Neural-network predictions for known or invented materials (not first-principles results)

When the interface of CdSSe (18.75% Se) with MgSeTe (6.25% Te), pseudomorphic on InP(110) is calculated with ML-HSE06 with spin–orbit coupling (remark: this method failed a lab check), the band offset VBM(first layer) − VBM(second layer) is 0.10 eV.

When cubic Ag(100) deposited on cubic Xe(110) is calculated with ML-r²SCAN+rVV10 with HSE06 band edges (remark: this method failed a lab check), the n-type Schottky barrier height is 2.69 eV.

When a neutral sodium vacancy defect (VNa) in tetragonal AlHg$_2$NaS$_4$ in I$\bar{4}$2m, No. 121 (Na-rich) is calculated with ML-r2SCAN, the defect formation enthalpy ΔH$_f$ is 3.36 eV.

We ran ML-r²SCAN+rVV10 on I41/amd Sn(100) on F-43m GaP(110) (remark: this method failed a lab check) and found that its interfacial work of separation is 0.79 J m-2.

When a (02$\bar{2}$1)-oriented rhombohedral Cu$_2$Hf$_5$C$_3$ surface in R$\bar{3}$m, No. 166 is calculated with ML-r2SCAN, the electron work function is 3.58 eV.

When monoclinic Sc$_4$Hf$_4$Ca$_3$C$_{12}$Se$_6$ in Cm, No. 8 is calculated with ML-r2SCAN, the Drude plasma energy ħΩ_p is 2.62 eV.

When monoclinic LaUO$_2$CN$_2$ in Cm, No. 8 is calculated with ML-r2SCAN, the predicted bandgap is 0.61 eV.

When HfZrO$_x$N$_y$ glass (Hf:Zr = 73:27, O:N = 80:20) is calculated with ML-r²SCAN+rVV10 (remark: a learned potential made the glass), the energy of formation ΔE$_f$ is -3.28 eV atom⁻¹.

When AlN(0001) covered by ScSb is calculated with ML-r2SCAN, the areal energy density of the interface is 1.48 J m-2.

We ran ML-r²SCAN+rVV10 on ThFe4P12 in Im-3 (at 300 K) and found that its lattice thermal conductivity κ$_l$ in the absence of isotopic disorder is 19.6 W/mK.

We ran ML-r²SCAN+rVV10 on the tetragonal MgF$_2$(101)/cubic GaAs(111)B interface (remark: this method failed a lab check) and found that its interfacial work of separation is 0.44 J m-2.

We ran ML-r²SCAN+rVV10 on the monoclinic CoGe(001)/cubic TbZn(111) interface (remark: this method failed a lab check) and found that its interfacial work of separation is 3.84 J m-2.

We ran ML-r2SCAN on monoclinic Hf$_2$NpNa$_3$N$_6$ in C2/m, No. 12 and found that its ΔE$_f$ is -1.23 eV atom⁻¹.

We ran ML-r²SCAN+rVV10, with HSE06's ε∞ on Mg12Zn3TcPo16 in I-43m and found that its ε(0) is 9.1.

When a (001)-oriented tetragonal In$_2$SrRa$_2$O$_6$ surface in I4/mmm, No. 139 is calculated with ML-r2SCAN, the E$_{vac}$ − E$_{VBM}$ is 3.96 eV.

We ran ML-r2SCAN on Sr2TmMg4Ge in Pmmm (remark: 4f levels left out) and found that its predicted bandgap is 0.00 eV.